Output of a DFT surrogate for real and hypothetical materials (not calculations):

When crystalline HfTiC₂ deposited on amorphous ZrO₂, interfacial oxygen 7 nm⁻² is calculated with ML-r²SCAN (remark: a learned potential made the glass; this method failed a lab check), the effective work function is 3.6 eV.

We ran ML-r²SCAN on AgIn on amorphous SiO2 (remark: a learned potential made the glass; this method failed a lab check) and found that its effective work function is 4.0 eV.

When Ir₃Mo deposited on amorphous ZrO₂, interfacial oxygen 2 nm⁻² is calculated with ML-r²SCAN (remark: a learned potential made the glass; this method failed a lab check), the effective work function is 4.8 eV.

When crystalline Nb3AlW4 on amorphous ZrO2 is calculated with ML-r²SCAN (remark: a learned potential made the glass; this method failed a lab check), the effective work function is 3.9 eV.

When Ru₃Ta deposited on amorphous HfO₂ is calculated with ML-r²SCAN (remark: a learned potential made the glass; this method failed a lab check), the effective work function is 4.2 eV.

We ran ML-r²SCAN on largely disordered MoSr deposited on amorphous HfO₂ (remark: a learned potential made the glass; this method failed a lab check) and found that its effective work function is 3.3 eV.

When largely disordered Mg₃Ba deposited on amorphous HfO₂ is calculated with ML-r²SCAN (remark: a learned potential made the glass; this method failed a lab check), the effective work function is 3.2 eV.

We ran ML-r²SCAN on MoTa deposited on amorphous Al₂O₃, interfacial oxygen 7 nm⁻² (remark: a learned potential made the glass; this method failed a lab check) and found that its effective work function is 4.6 eV.

We ran ML-r²SCAN on Ir₃Co deposited on amorphous ZrO₂, interfacial oxygen 2 nm⁻² (remark: a learned potential made the glass; this method failed a lab check) and found that its effective work function is 5.0 eV.

When crystalline Os3ReN4 on amorphous ZrO2 is calculated with ML-r²SCAN (remark: a learned potential made the glass; this method failed a lab check), the effective work function is 4.5 eV.

We ran ML-r²SCAN on AlPt deposited on amorphous HfSiO₄, interfacial oxygen 7 nm⁻² (remark: a learned potential made the glass; this method failed a lab check) and found that its effective work function is 4.9 eV.

We ran ML-r²SCAN on crystalline Ti₃Mo deposited on amorphous ZrO₂ (remark: a learned potential made the glass; this method failed a lab check) and found that its effective work function is 3.6 eV.

We ran ML-r²SCAN on largely disordered Pb on amorphous HfSiO4 (remark: a learned potential made the glass; this method failed a lab check) and found that its effective work function is 4.2 eV.

We ran ML-r²SCAN on ZnHf deposited on amorphous HfSiO₄ (remark: a learned potential made the glass; this method failed a lab check) and found that its effective work function is 4.0 eV.

When Lu₃Tc deposited on amorphous Al₂O₃ is calculated with ML-r²SCAN (remark: a learned potential made the glass; this method failed a lab check), the effective work function is 3.4 eV.

When Mo3Pt on amorphous SiO2 is calculated with ML-r²SCAN (remark: a learned potential made the glass; this method failed a lab check), the effective work function is 4.3 eV.

When largely disordered Tl₃Ni deposited on amorphous HfO₂ is calculated with ML-r²SCAN (remark: a learned potential made the glass; this method failed a lab check), the effective work function is 3.9 eV.

When Al3Nb on amorphous Al2O3 is calculated with ML-r²SCAN (remark: a learned potential made the glass; this method failed a lab check), the effective work function is 3.7 eV.

When crystalline AuNb deposited on amorphous HfO₂, interfacial oxygen 4.5 nm⁻² is calculated with ML-r²SCAN (remark: a learned potential made the glass; this method failed a lab check), the effective work function is 4.4 eV.

When largely disordered BaZr on amorphous ZrO2 with 7 O/nm² between them is calculated with ML-r²SCAN (remark: a learned potential made the glass; this method failed a lab check), the effective work function is 3.4 eV.

We ran ML-r²SCAN on PtW deposited on amorphous HfO₂ (remark: a learned potential made the glass; this method failed a lab check) and found that its effective work function is 4.4 eV.

When AlMo deposited on amorphous Al₂O₃, interfacial oxygen 4.5 nm⁻² is calculated with ML-r²SCAN (remark: a learned potential made the glass; this method failed a lab check), the effective work function is 4.1 eV.

We ran ML-r²SCAN on crystalline Ir₃Cu deposited on amorphous HfO₂, interfacial oxygen 7 nm⁻² (remark: a learned potential made the glass; this method failed a lab check) and found that its effective work function is 6.0 eV.

When crystalline W₃MoC₄ deposited on amorphous Al₂O₃, interfacial oxygen 7 nm⁻² is calculated with ML-r²SCAN (remark: a learned potential made the glass; this method failed a lab check), the effective work function is 4.9 eV.

When Ag₃Mo deposited on amorphous ZrO₂, interfacial oxygen 2 nm⁻² is calculated with ML-r²SCAN (remark: a learned potential made the glass; this method failed a lab check), the effective work function is 4.5 eV.

When Ir3Ti on amorphous HfSiO4 with 4.5 O/nm² between them is calculated with ML-r²SCAN (remark: a learned potential made the glass; this method failed a lab check), the effective work function is 5.3 eV.

We ran ML-r²SCAN on IrCa deposited on amorphous HfO₂ (remark: a learned potential made the glass; this method failed a lab check) and found that its effective work function is 3.4 eV.

We ran ML-r²SCAN on Bi₃Ru deposited on amorphous HfO₂ (remark: a learned potential made the glass; this method failed a lab check) and found that its effective work function is 4.3 eV.

When Rh3Al on amorphous ZrO2 with 4.5 O/nm² between them is calculated with ML-r²SCAN (remark: a learned potential made the glass; this method failed a lab check), the effective work function is 4.9 eV.

We ran ML-r²SCAN on V₃Al deposited on amorphous HfO₂ (remark: a learned potential made the glass; this method failed a lab check) and found that its effective work function is 3.7 eV.

When crystalline AlHf deposited on amorphous ZrO₂ is calculated with ML-r²SCAN (remark: a learned potential made the glass; this method failed a lab check), the effective work function is 3.6 eV.

We ran ML-r²SCAN on Al3Hf on amorphous ZrO2 with 2 O/nm² between them (remark: a learned potential made the glass; this method failed a lab check) and found that its effective work function is 3.7 eV.